As7La7O9SeSr7 in No. 33 by ML-r²SCAN and r²SCAN+rVV10 => highest infrared-active longitudinal optical mode frequency 498 cm-1
SrYGa3Te7 in Cmm2 by ML-DFT-r2SCAN => highest infrared-active longitudinal optical mode frequency 239 cm-1
BaGa3LaO7 in No. 35 by ML-DFT-r2SCAN => highest infrared-active longitudinal optical mode frequency 813 cm-1
Sr4N2IBr in R-3m by ML-DFT-r2SCAN => highest infrared-active longitudinal optical mode frequency 429 cm-1